Within ML-r²SCAN+rVV10, non-crystalline 56.2SnO₂-18.1In₂O₃-18.7SiO₂-6.9Ga₂O₃ (mol%) (remark: a learned potential made the glass) is found to have a density of 5.94 g/cm³. Within ML-r²SCAN+rVV10, non-crystalline 85TeO₂·15HfO₂ (remark: a learned potential made the glass) is found to have a density of 5.95 g/cm³. Within ML-r²SCAN+rVV10, non-crystalline In₁₇Se₅₁Bi₃₂ (remark: a learned potential made the glass) is found to have a density of 6.55 g/cm³. non-crystalline 37Nb₂O₅-32.9TiO₂-30.1WO₃ (mol%) was studied in ML-r²SCAN+rVV10 (remark: a learned potential made the glass), where its density equals 4.42 g/cm³. Within ML-r²SCAN+rVV10, non-crystalline Hf₀.₅Zr₀.₄Si₀.₀₇La₀.₀₃O₁.₈₄N₀.₀₉₇ (remark: a learned potential made the glass) is found to have a density of 7.35 g/cm³. non-crystalline 35.3In₂O₃-49.6SiO₂-15Ga₂O₃ (mol%) was studied in ML-r²SCAN+rVV10 (remark: a learned potential made the glass), where its density equals 5.01 g/cm³. Within ML-r²SCAN+rVV10, non-crystalline 36.3Ta₂O₅-51.9TiO₂-11.9Nb₂O₅ (mol%) (remark: a learned potential made the glass) is found to have a density of 5.98 g/cm³. non-crystalline 56.9Al₂O₃-26.6Ta₂O₅-16.5SiO₂ (mol%) was studied in ML-r²SCAN+rVV10 (remark: a learned potential made the glass), where its density equals 4.90 g/cm³.